Machine-learning estimates, not calculations

Within ML-r²SCAN+rVV10, R-3m Sr2NI(11-20) with a P-3m1 CaMg2N2(0001) overlayer is found to have a work of interfacial separation of 0.5 J/m².

P6/mmm SrAg5(10-10) on R-3m NaTmS2(10-14) was studied in ML-r²SCAN+rVV10 (remark: this method failed a lab check: work of separation), where its work of interfacial separation equals 1.1 J/m².